ML estimates for real and hypothetical materials (not simulated directly):

ML-HSE06+SOC run on GaSb₀.₅As₀.₅/AlSb heterojunction on a (001) InAs substrate finished: estimated Eg(GaAs₀.₅Sb₀.₅) = 0.341 eV